# Predictions of a model fitted to DFT for possibly hypothetical materials (not calculations)

ML-DFT-r2SCAN gives a (210) slab of orthorhombic Gd₂O₅Ti (from the bulk band edges) an IP of 6.45 eV. ML-DFT-HSE06 gives a (111) slab of cubic BaBi₂O₄ [Fd-3m] (from the bulk band edges) an IP of 3.83 eV. ML-DFT-HSE06 predicts that a (110) slab of tetragonal B₂O₆S [I4/m] (from the bulk band edges) has an IP of 10.13 eV. ML-DFT-r2SCAN gives a (001) slab of monoclinic O₈P₂SiSr [C2/m] (from the bulk band edges) an IP of 4.37 eV.